Surrogate-model predictions

4H-SiC, -4 state of Cd_Si–V_Si pair by ML-predicted HSE06 → migration barrier 3.44 eV
ZrO2, diffusing Fe interstitials, q = +3, tetragonal by estimated HSE06 → rate-limiting migration barrier 1.92 eV
Al2O3 (R-3c), -5 state of Na substituting Al and migrating via a Al vacancy, corundum by estimated r2SCAN → migration barrier 2.57 eV